Estimates from a network trained on simulations for materials that may not exist.

crystal & theory & remark & predicted Tauc gap [eV] \\
\hline
amorphous Nb0.47S0.33Ge0.2 & ML-r2SCAN with HSE06's shift & a learned potential made the glass; this method failed a lab check & 2.4 \\
amorphous zirconium hafnium oxide (Zr0.66Hf0.34O2) & ML-r2SCAN with HSE06's shift & a learned potential made the glass; this method failed a lab check & 5.1 \\
amorphous Si0.65Mg0.27La0.08Ox & ML-r2SCAN with HSE06's shift & a learned potential made the glass; this method failed a lab check & 6.7 \\
As–Sb–Se glass (14 at.% As, 17 at.% Sb and 69 at.% Se) & ML-r2SCAN with HSE06's shift & a learned potential made the glass; this method failed a lab check & 1.3 \\
amorphous Te0.78Ta0.22 & ML-r2SCAN with HSE06's shift & a learned potential made the glass; this method failed a lab check & 1.0 \\
amorphous Y0.48Al0.47Ba0.05Ox & ML-r2SCAN with HSE06's shift & a learned potential made the glass; this method failed a lab check & 5.6 \\
amorphous aluminum germanium oxynitride (Al0.85Ge0.15O1.287N0.192) & ML-r2SCAN with HSE06's shift & a learned potential made the glass; this method failed a lab check & 4.6 \\
amorphous silicon calcium oxynitride (Si0.85Ca0.15O0.925N0.617) & ML-r2SCAN with HSE06's shift & a learned potential made the glass; this method failed a lab check & 5.3 \\
amorphous Si59Sr41 oxide & ML-r2SCAN with HSE06's shift & a learned potential made the glass; this method failed a lab check & 6.1 \\
amorphous Se0.44Ge0.24Si0.19S0.13 & ML-r2SCAN with HSE06's shift & a learned potential made the glass; this method failed a lab check & 1.5 \\
amorphous Si0.42Sn0.34W0.24Ox & ML-r2SCAN with HSE06's shift & a learned potential made the glass; this method failed a lab check & 4.2 \\
amorphous HfGeTiOx (Hf:Ge:Ti = 72:15:13) & ML-r2SCAN with HSE06's shift & a learned potential made the glass; this method failed a lab check & 4.4 \\
amorphous Si0.53La0.33P0.14Ox & ML-r2SCAN with HSE06's shift & a learned potential made the glass; this method failed a lab check & 6.6 \\
amorphous Ca0.57Al0.34Si0.09Ox & ML-r2SCAN with HSE06's shift & a learned potential made the glass; this method failed a lab check & 5.3 \\
amorphous Si93Al7 oxynitride with 95% N & ML-r2SCAN with HSE06's shift & a learned potential made the glass; this method failed a lab check & 4.6 \\
amorphous Zr0.85Lu0.15Ox & ML-r2SCAN with HSE06's shift & a learned potential made the glass; this method failed a lab check & 5.1 \\
amorphous Ge0.34As0.33Te0.24Se0.09 & ML-r2SCAN with HSE06's shift & a learned potential made the glass; this method failed a lab check & 0.6 \\
amorphous Nb0.9La0.1Ox & ML-r2SCAN with HSE06's shift & a learned potential made the glass; this method failed a lab check & 4.2 \\
amorphous Sn61In20Ga19 oxide & ML-r2SCAN with HSE06's shift & a learned potential made the glass; this method failed a lab check & 2.3 \\
amorphous Te0.49Al0.3S0.21 & ML-r2SCAN with HSE06's shift & a learned potential made the glass; this method failed a lab check & 1.2 \\
amorphous Ba0.5Si0.25Zn0.25Ox & ML-r2SCAN with HSE06's shift & a learned potential made the glass; this method failed a lab check & 4.2 \\
amorphous B0.82Mg0.11Si0.07Ox & ML-r2SCAN with HSE06's shift & a learned potential made the glass; this method failed a lab check & 7.6 \\
amorphous Al46Si33Se21 & ML-r2SCAN with HSE06's shift & a learned potential made the glass; this method failed a lab check & 1.7 \\
amorphous Ta0.57Ga0.3Nb0.13Ox & ML-r2SCAN with HSE06's shift & a learned potential made the glass; this method failed a lab check & 4.6 \\